Estimates, from a fitted model

Columns: ML-estimated zero-frequency dielectric constant; ML-estimated bandgap [electron-volts]; ML-estimated formation enthalpy [eV/atom]; ML-estimated thermal conductivity [W m⁻¹ K⁻¹]
Cr2 O8 Rb1 Sm1 is 9.2 2.45 -2.34 2.44
F12 Mg1 Sb2 is 4.83 6.65 -2.63 2.23
orthorhombic Ho1 S5 Sc2 (#55) is 20.0 1.75 -2.19 1.90
Sr3NdNb3O12 is 35.0 4.19 -3.28 1.12
Ca2GdVSe2O12 is 10.6 3.43 -2.30 2.22
orthorhombic La3 Mn1 O8 (#60) is 20.7 1.56 -3.01 2.30
Ce1 Ir1 O3 is 16.7 1.26 -2.38 6.2
PbSn0.1Ti0.9O3 is 130 3.71 -2.45 2.00
Ca8 Fe12 Ga10 O41 is 17.9 2.18 -2.29 5.5
H2 Zn1 is 9.0 4.64 0.04 5.01
Be1 H1 O5 Sc1 Si1 is 8.5 6.63 -3.03 5.3
Na1 Nb1 O4 Zn1 is 13.0 3.83 -2.45 1.76
Ba9 Ce2 O36 Ti12 is 161 3.26 -3.47 1.93
Ba5 Ca1 O6 is 41.4 4.17 -2.92 1.36
Mg$_{0.04}$Ba$_{3.96}$SrTa$_{4}$O$_{15}$ is 32.6 4.14 -3.31 1.43
Ba1 C1 O5 Sn1 is 11.6 4.34 -2.26 2.04
PbTi$_{0.6}$Ge$_{0.4}$O$_{3}$ is 261 3.71 -2.15 1.82
Nd1 Rb1 S3 Te2 Zn3 is 12.6 1.98 -1.24 0.98
Br1 H1 Mn1 Te1 is 9.2 2.70 -0.56 1.98
La2 Mg1 O6 Pb1 is 22.2 3.04 -2.86 3.04
Sn$_{0.85}$Ge$_{0.15}$PbS$_{3}$ is 29.4 1.48 -0.52 0.76
SrVO2N is 18.4 1.78 -2.32 3.13
orthorhombic Nb1 O6 Tb1 Ti1 (#62) is 31.5 3.42 -3.37 1.97
Na1.4Rb0.6SO4 is 6.4 7.34 -2.08 1.45
Ag2 Ba1 O12 V4 is 11.5 1.84 -2.21 1.15
Fe2 O8 Ru3 is 18.2 0.81 -1.33 8.9
Ba2 Br2 O2 Pd1 is 10.4 1.37 -2.21 1.92
Ga2 Lu1 O4 is 11.8 4.55 -2.84 7.8
Zn0.2Cd0.8As2 is 16.5 0.97 -0.11 1.61
tetragonal KTa$_{0.08}$Nb$_{0.92}$O$_{3}$ (#99) is 394 3.19 -2.80 4.97
Ca3 Mo1 O6 is 18.4 2.94 -2.94 2.91
Na2Pb(HO)6 is 8.8 3.56 -1.23 2.14